Estimated by a model fitted to DFT

2H-WS2, complex of sodium replacing tungsten and germanium replacing tungsten (Na_W–Ge_W) / ML-estimated DFT-HSE06 (remark: shallow levels aren't counted) / transition level above valence band (0/-1): 0.04 eV
monoclinic ZrO2 (P21/c), Cu on Zr's site next to Se on O's site / ML-estimated DFT-HSE06 / binding energy (positive if they attract) (Cu_Zr(0) + Se_O(+4) → Cu_Zr–Se_O(+4)): 2.94 eV
wurtzite BeO (P6_3mc), complex of a missing beryllium atom and rhenium replacing beryllium (v_Be–Re_Be) / ML-predicted DFT-HSE06 / binding energy (positive if they attract) (Fermi level at the conduction band's bottom): -1.74 eV
4H-SiC, complex of phosphorus replacing silicon and gold replacing carbon (P_Si–Au_C) / estimated DFT-HSE06 / binding energy (positive if they attract) (Fermi level at the conduction band's bottom): 2.3 eV
hexagonal La2O3 (P-3m1), C on La's site next to interstitial K / ML-DFT-HSE06 / binding energy (positive if they attract) (between neutral defects): 2.8 eV
zincblende CdTe, complex of carbon replacing tellurium and arsenic replacing tellurium (C_Te–As_Te) / ML-DFT-HSE06 (remark: shallow levels aren't counted) / transition level below conduction band (+1/-1): 1.12 eV
ferroelectric orthorhombic HfO2, complex of sulfur replacing oxygen and aluminum replacing hafnium (S_O–Al_Hf) / ML-DFT-HSE06 / binding energy (positive if they attract) (Fermi level at the host's own trapped hole's level): 2.37 eV
bixbyite In2O3 (Ia-3), complex of a missing indium atom and phosphorus replacing indium (v_In–P_In) / ML-estimated DFT-HSE06 / binding energy (positive if they attract) (Fermi level at mid-gap): 1.38 eV
ZnS (F-43m), W migration by the vacancy mechanism, zinc-blende, on Zn's site, paired with a vacancy of Zn, charge 0 / estimated DFT-r2SCAN / migration barrier: 2.02 eV
cubic CeO2, complex of zinc replacing cerium and boron replacing cerium (Zn_Ce–B_Ce) / ML-predicted DFT-HSE06 (remark: shallow levels aren't counted) / transition level above valence band (0/-1): 1.09 eV
zincblende GaAs (F-43m), complex of sulfur replacing arsenic and molybdenum replacing gallium (S_As–Mo_Ga) / ML-DFT-HSE06 / binding energy (positive if they attract) (between neutral defects): 0.98 eV
Ge1 O2 (P3_121), interstitial tellurium (Te_i) diffusion, α-quartz, q=+2 / ML-DFT-r2SCAN / migration barrier: 0.96 eV